ML-r2SCAN gives ScPtSb (space group No. 216) an estimated least direct gap slope with log volume of -3.83 eV.
ML-r²SCAN shifted to the HSE06 gap gives RbGa(SeO3)(SeO4) (space group No. 166) a Abbe number of 45.3.